Every entry in this file is a machine-learned estimate of what the listed functional would return, not a calculated or measured result. Some random noise has been added.

With the surrogate hybrid DFT (HSE06) functional, the binding energy (positive if they attract) (between neutral defects) for a vacancy of Zr next to Pd on Zr's site in monoclinic ZrO2 (P21/c) works out to 0.2 eV.
The binding energy (positive if they attract) (between neutral defects) obtained with surrogate hybrid DFT (HSE06) for the (Au$_\text{Al}$–Te$_\text{O}$) defect complex in θ-aluminium oxide (C2/m, No. 12) is 1.99 eV.
In this work, the association energy (neutral defects, positive if bound) for a chlorine–titanium defect pair (ClSe–TiW) in 2H-tungsten diselenide (No. 194) at the surrogate hybrid DFT (HSE06) level is 1.81 eV.
Density functional theory with surrogate hybrid DFT (HSE06) puts the E_bind (energy released on pairing) for neutral pair from neutral constituents for the Sr_Sn–Sc_i pair in α-SnO (P4/nmm, #129) at about 0.75 eV.
For reference, the surrogate hybrid DFT (HSE06) binding energy (neutral defects, positive means attraction) for the $\mathrm{N_{Sb}}$–$\mathrm{Si_{Sb}}$ complex in zinc blende GaSb (F$\bar{4}$3m) is 0.0 eV.
